Surrogate-model predictions for possibly hypothetical materials (not first-principles results).

ML-r²SCAN run on Zr4CP2N (space group P-3m1), interchange of one P atom and one Zr atom, charge: 0 finished: ΔE for site exchange of a nearby atom pair = 7.85 eV